Estimates for ideal, clean interfaces

Formula, Functional, Remark, Work of separation [J m-2]
In(101) on top of YB2(10−11) (aluminium diboride structure), ML-r²SCAN+rVV10, "this method has passed no lab check, and failed one on pairs that react", 1.9
cubic RuAl(111) deposited on cubic VTc(100), ML-r²SCAN+rVV10, -, 5.9
tetragonal Sn(101) deposited on orthorhombic MoP2(111), ML-r²SCAN+rVV10, -, 1.5
tetragonal Zr3Te(101) deposited on tetragonal MnPt(110), ML-r²SCAN+rVV10, -, 3.2